Compound; Space group; System; Functional; Unrelaxed formation energy [eV]
YNi5Sn; P6_3/mmc; neutral nickel monovacancy, Ni-rich; ML-DFT-r2SCAN; 0.82
Fe2CaB6O12; P1; neutral boron monovacancy, B-rich; ML-DFT-r2SCAN; 8.4